compound, symmetry, case, theory, result
NbKSe2, #194, -, ML-r2SCAN + SOC, r2SCAN gap with SOC 0.81 eV
Fe13Mn6DyGe9, #191, -, ML-r²SCAN, L* 77.4
H14C13N2, P-1, -, ML-r²SCAN, m_dh* 7.8 m0
Sn4IF7, #12, -, ML-r²SCAN, r2SCAN gap without SOC 3.01 eV
Al3MgSbO8, #174, -, ML-r²SCAN, frequency of the strongest IR mode 497 cm^-1
Hf3GaB4, Pmmm, -, ML-r²SCAN, mass per unit volume 11.5 g/cc
Cr2Ge3N6, #167, at 300 K, ML-r²SCAN, median group velocity of heat-carrying phonons 4.21 km s⁻¹
Al2In3Sr3, #21, -, ML-r²SCAN, Poisson ratio (ν) 0.220
Na(100) grown on inverse perovskite Sc3AlN(100), -, -, ML-r2SCAN+rVV10, work function of Na minus that of Sc3AlN -1.03 eV
Si3GeTe4, #160, -, ML-r2SCAN+rVV10, average acoustic velocity 2.78 km s⁻¹
SrCa2Ge3Sb3Au6, R3, -, ML-r²SCAN, unscreened plasma energy of the conduction electrons 2.94 eV
HfCo5Sn, P4/mmm, -, ML-r²SCAN, ε_1 at 633 nm -1.3
LaCdF5, C2/c, -, ML-r²SCAN, estimated E_g^dir (with SOC) 5.60 eV
Na2ZrO6H6, #8, -, ML-r2SCAN+rVV10, m_dh* 7.4 m0
LiLaRe2O6, Pmn21, -, ML-HSE06, mass per unit volume 8.94 g/cc
RuYTi6, #139, -, ML-r²SCAN, L* 77.8